At the ML-r2SCAN level, the neutral oxygen vacancy (V_O) in triclinic C7H10NO5P [P-1] (O-rich regime) shows a defect formation energy of 3.2 eV.
At the ML-r2SCAN level, the neutral arsenic vacancy (V_As) in cubic ordered InSb0.25As0.75 [P-43m] (As-rich regime) shows a defect formation energy of 2.5 eV.
At the ML-HSE06 level, the neutral oxygen vacancy (V_O) in hexagonal K2ZrGe3O9 [P63/m] (O-rich regime) shows a defect formation energy of 3.4 eV.
At the ML-r2SCAN level, a neutral Ge vacancy in Ge19Al16Si26 [C2] (Ge-rich) shows a defect formation energy of 2.6 eV.
According to ML-r2SCAN, a neutral Cu vacancy in CuAl3As2Te2 [P-4m2] (Cu-rich) has a defect formation energy of 0.1 eV.
According to ML-r2SCAN, the neutral chromium vacancy (V_Cr) in hexagonal Ba2Cr3Pd10Au [P63mc] (Cr-rich regime) has a defect formation energy of 1.1 eV.
According to ML-r2SCAN, the neutral nitrogen vacancy (V_N) in tetragonal CoPtN [P4/mmm] (N-rich regime) has a defect formation energy of 0.2 eV.
At the ML-r2SCAN level, the neutral oxygen vacancy (V_O) in orthorhombic Zr3O7 [Pmmn] (O-rich regime) shows a defect formation energy of 0.3 eV.
According to ML-r2SCAN, the neutral fluorine vacancy (V_F) in trigonal CdSiF6 [P-31c] (F-rich regime) has a defect formation energy of 5.6 eV.
According to ML-r2SCAN, the neutral arsenic vacancy (V_As) in rhombohedral Ge3As2Te6 [R-3m] (As-rich regime) has a defect formation energy of 0.0 eV.
At the ML-r2SCAN level, the neutral boron vacancy (V_B) in orthorhombic Ru7RhB16 [Imm2] (B-rich regime) shows a defect formation energy of 0.2 eV.
According to ML-r2SCAN, a neutral O vacancy in Bi7AlTi16O44 [P1] (O-rich) has a defect formation energy of 3.7 eV.
According to ML-r2SCAN, the neutral nitrogen vacancy (V_N) in orthorhombic Zr3CdN [Cmcm] (N-rich regime) has a defect formation energy of 4.9 eV.
At the ML-r2SCAN level, the neutral silver vacancy (V_Ag) in tetragonal Ag2RuSb3 [P4/mmm] (Ag-rich regime) shows a defect formation energy of 0.1 eV.
According to ML-r2SCAN+rVV10, the neutral tellurium vacancy (V_Te) in monoclinic Cs2UTe4 [C2/c] (Te-rich regime) has a defect formation energy of 1.1 eV.
At the ML-r2SCAN level, the neutral calcium vacancy (V_Ca) in monoclinic Ca2BiZrO6 [P21/c] (Ca-rich regime) shows a defect formation energy of 6.5 eV.